Estimated by a model fitted to DFT

[estimated r2SCAN+rVV10] ZrRu (100)/SnTe (100) interface (remark: this method failed a lab check: work of separation): work of separation (WoS) = 3.24 J/m^2
[estimated r2SCAN+rVV10] YbIn (110)/YIr2 (110) interface: work of separation (WoS) = 3.02 J/m^2
[estimated r2SCAN+rVV10] Fd-3m HfMo2(100) on Pnma CaSnO3(100) (remark: this method failed a lab check: work of separation): work of separation (WoS) = 3.46 J/m^2
[estimated r2SCAN+rVV10] PbSe (100)/BP (110) interface: work of separation (WoS) = 0.53 J/m^2
[estimated r2SCAN+rVV10] Ca (100)/TaB (111) interface: work of separation (WoS) = 2.11 J/m^2
[estimated r2SCAN+rVV10] TmTl (110)/MgMoN2 (10-10) interface (remark: this method failed a lab check: work of separation): work of separation (WoS) = 1.96 J/m^2
[estimated r2SCAN+rVV10] CaUO4 (01-12)/LiH (100) interface: work of separation (WoS) = 0.73 J/m^2
[estimated r2SCAN+rVV10] I4/mcm W2B(101) on P4/mmm FePd(101): work of separation (WoS) = 4.32 J/m^2
[estimated r2SCAN+rVV10] Fm-3m LaSe(100) on I41/amd TaBO4(110) (remark: this method failed a lab check: work of separation): work of separation (WoS) = 1.17 J/m^2
[estimated r2SCAN+rVV10] HfS2 (0001)/BiI3 (0001) interface: work of separation (WoS) = 0.19 J/m^2
[estimated r2SCAN+rVV10] Ta2C (01-11)/BeTe (110) interface (remark: this method failed a lab check: work of separation): work of separation (WoS) = 1.71 J/m^2
[estimated r2SCAN+rVV10] LiZn (100)/Ni3S2 (10-11) interface: work of separation (WoS) = 1.63 J/m^2
[estimated r2SCAN+rVV10] Pm-3m TmAu(111) on P4/mmm BaNb4O6(001): work of separation (WoS) = 2.3 J/m^2
[estimated r2SCAN+rVV10] Li (110)/Th3N4 (0001) interface (remark: this method failed a lab check: work of separation): work of separation (WoS) = 1.31 J/m^2
[estimated r2SCAN+rVV10] TiIr3 (110)/cubic LaAlO3 (110) interface (remark: this method failed a lab check: work of separation): work of separation (WoS) = 2.48 J/m^2
[estimated r2SCAN+rVV10] cubic La (100)/VB (111) interface: work of separation (WoS) = 3.01 J/m^2
[estimated r2SCAN+rVV10] Ni3B (001)/TaO2 (100) interface: work of separation (WoS) = 2.28 J/m^2
[estimated r2SCAN+rVV10] Co2FeAl (100)/SrO (100) interface (remark: this method failed a lab check: work of separation): work of separation (WoS) = 0.71 J/m^2
[estimated r2SCAN+rVV10] ZrC (100)/HoTe (100) interface: work of separation (WoS) = 1.23 J/m^2
[estimated r2SCAN+rVV10] Tb (0001)/Hf2N2S (01-11) interface (remark: this method failed a lab check: work of separation): work of separation (WoS) = 2.49 J/m^2
[estimated r2SCAN+rVV10] ZrSi2 (001) with a Ga (010) overlayer (remark: this method has passed no lab check, and failed one on pairs that react): interfacial cleavage energy = 1.97 J/m^2
[estimated r2SCAN+rVV10] SrSn (111)/ZrS2 (0001) interface (remark: this method failed a lab check: work of separation): work of separation (WoS) = 0.98 J/m^2
[estimated r2SCAN+rVV10] SrUO4 (01-12)/NaYS2 (0001) interface: work of separation (WoS) = 0.71 J/m^2
[estimated r2SCAN+rVV10] NiAl (110)/TaGe2 (10-11) interface: work of separation (WoS) = 2.56 J/m^2